Estimates, from a fitted model

> what's the room-temperature ML-estimated Vickers hardness H_V of Zr₅Co₀.₃₁Si₂.₆₉?
29.7 gigapascals
> what's the room-temperature ML-estimated Vickers hardness H_V of Al₂.₁₂₈Fe₀.₂Ge₀.₆₈₄Ni₁.₉₈₈?
11.2 gigapascals